compound	functional	remark	Young's modulus [GPa]
melt-quenched amorphous Bi2O3-SiO2-TiO2 (molar ratio 41.8:51.1:7.1)	ML-r²SCAN+rVV10	a learned potential made the glass	56
melt-quenched amorphous Al2O3-CaO-HfO2 (molar ratio 62.6:27.6:9.8)	ML-r²SCAN+rVV10	a learned potential made the glass	128
melt-quenched amorphous ZnO-TiO2-Ga2O3 (molar ratio 56.5:30.5:13)	ML-r²SCAN+rVV10	a learned potential made the glass	99
amorphous Sn57B30W13 oxide	ML-r²SCAN+rVV10	a learned potential made the glass	87
melt-quenched amorphous Ni37N33Ge16H14 (ρ = 2.138 g/cm³)	ML-r²SCAN+rVV10	a learned potential made the glass	100
amorphous Ge21Si11Se43S25	ML-r²SCAN+rVV10	a learned potential made the glass	14
melt-quenched amorphous ZnO-GeO2 (molar ratio 56:44)	ML-r²SCAN+rVV10	a learned potential made the glass	79
melt-quenched amorphous S48Si41Ag11	ML-r²SCAN+rVV10	a learned potential made the glass	42
a-Fe62B26Co12	ML-r²SCAN	a learned potential made the glass; the modulus is about 15% above a fully relaxed glass's	193
amorphous Ga41As37Zn22 oxide	ML-r²SCAN+rVV10	a learned potential made the glass	79
melt-quenched amorphous Ge39Ga36Se25	ML-r²SCAN+rVV10	a learned potential made the glass	71
a-Mo61Nb14Ti13P12	ML-r²SCAN	a learned potential made the glass; the modulus is about 15% above a fully relaxed glass's	164
melt-quenched amorphous Se74Ga18Ag8	ML-r²SCAN+rVV10	a learned potential made the glass	23
melt-quenched amorphous Al2O3-Ga2O3-WO3 (molar ratio 48.6:34.9:16.5)	ML-r²SCAN+rVV10	a learned potential made the glass	120
amorphous Zn89Al11 oxide	ML-r²SCAN+rVV10	a learned potential made the glass	90
amorphous Ag84La16 oxide	ML-r²SCAN+rVV10	a learned potential made the glass	59
melt-quenched amorphous Se39As37Ge24	ML-r²SCAN+rVV10	a learned potential made the glass	24
melt-quenched amorphous La2O3-Al2O3-TiO2 (molar ratio 75:17.3:7.7)	ML-r²SCAN+rVV10	a learned potential made the glass	84
amorphous Si76B24 oxynitride with 6% N	ML-r²SCAN+rVV10	a learned potential made the glass	60
amorphous Hf73Si23Al4 oxide	ML-r²SCAN+rVV10	a learned potential made the glass	126
melt-quenched amorphous Se55B31As14	ML-r²SCAN+rVV10	a learned potential made the glass	22
amorphous Zn68In26Si6 oxide	ML-r²SCAN+rVV10	a learned potential made the glass	95
melt-quenched amorphous Se82Ge10Te8	ML-r²SCAN+rVV10	a learned potential made the glass	13
melt-quenched amorphous Ge73B27 (ρ = 2.607 g/cm³)	ML-r²SCAN+rVV10	a learned potential made the glass	135